Rough figures, taken from calculations and perturbed at random.

Estimated association energy for (La_Hf-Mg_Hf) (q = +2) from La_Hf (q = +1) + Mg_Hf (q = +1) (energy cost of separating the pair) for the complex formed by La substituting for Hf and Mg substituting for Hf in hafnium zirconate (Pc, ordered alloy phase) (remark: the host may rearrange around La_Hf–Mg_Hf(+2); the host may rearrange around La_Hf(+1); the host may rearrange around Mg_Hf(+1); a lower state of Mg_Hf(+1) may be missing) (approximate HSE): 0.80 eV.
Result for Zr2Pd on Si(111) (remark: this method failed its lab check), approximate r2SCAN with HSE06 band edges level, n-type Schottky barrier: about 0.13 eV.
Modelling the complex formed by Be substituting for Ga and Fe substituting for Ga in β-gallia (C2/m) with approximate r²SCAN, one finds that the (+1/0) charge transition level above the VBM is about 0.4 eV.
The table lists the approximate HSE energy difference ΔE (Ga site in the bulk-like region of GaSb minus main interfacial site) for Al in place of Ga at the interface of InAs on GaSb(001) (1.33×10¹⁴ per cm²) as 0.04 eV.
With exchange and correlation described by approximate r²SCAN, the unrelaxed interfacial separation energy per unit area for crystalline AlCu on amorphous HfO2 (remark: a learned potential made the glass) is 1.80 J m-2.
Method: approximate r2SCAN (Ansatz, unrelaxed, k points: 4); property: electron injection barrier shift; structure: B for Si in plane 2 (site 4, with 3 Ti and 3 Si as neighbours) at a contact of amorphous Ti0.50Si0.50 on Si, sample 14; value: about 0.16 eV.
What does approximate HSE give for the energy difference ΔE (Si site in the bulk-like region of Si0.25Ge0.75 minus main interfacial site) of indium replacing germanium or silicon at the interface between the Ge layer and the Si0.25Ge0.75(001) substrate (1.59×10¹⁴ atoms/cm²) (remark: the alloy is an ordered stand-in)? about 0.1 eV.
The lowest obtained energy ΔE_min at 4.1 Å defect spacing and charge -1, measured from the closest-pair configuration that approximate r²SCAN assigns to the complex formed by Ga substituting for Al and N substituting for O in θ-aluminium oxide (C2/m) is about 0.2 eV.
Method: approximate HSE; property: energy difference, interfacial interstitial minus principal interface site; structure: H as an interstitial at the interface of Si0.5Ge0.5 on Si(110) (1.19×10¹⁴ per cm²) (remark: the alloy is an ordered stand-in); value: about 0.03 eV.
Going by approximate r2SCAN+rVV10 with HSE06 band edges, the p-type Schottky barrier for the Cr(110)/single-layer BiOI junction (remark: this method failed a lab check: a barrier's change between two contacts, against spectra) should be 2.25 eV.
Next is nitrogen in titanium at 800 K, where approximate r²SCAN puts the grain boundary segregation free energy at -0.11 eV.
Property: association energy for neutral defects (energy cost of separating the pair); system: Si on Ga's site next to a vacancy of Ga in zinc-blende GaP (F-43m) (remark: Si_Ga–v_Ga can rearrange into a lower defect; v_Ga can rearrange into a lower defect); approximate HSE value: about 2.39 eV.
Within the approximate r²SCAN approximation, the impurity segregation energy (interface minus bulk InP) for Bi substituting for As or P at the In0.5Ga0.5As/InP(001) interface (1.43×10¹⁴ atoms/cm²) takes the value about -0.09 eV.
The approximate r2SCAN with HSE06 band edges data give the p-type Schottky barrier for a crystalline MoNbN2 gate electrode on a-Al2O3 (remark: a learned potential made the glass; doubtful) as 4.27 eV.
For the complex formed by Mg substituting for Ga and a H interstitial in zinc-blende gallium monoarsenide, approximate HSE gives the association energy for neutral defects (energy cost of separating the pair) as 2.05 eV.
Here the max. E_TS over solute jumps for O migration by the vacancy mechanism in Ge (Fd-3m, diamond-cubic, on Ge's site, paired with a vacancy of Ge, charge 0) (remark: At the lowest form or the saddle a carrier is only weakly bound, and spreads over much of the supercell) is given by approximate HSE as 0.6 eV.
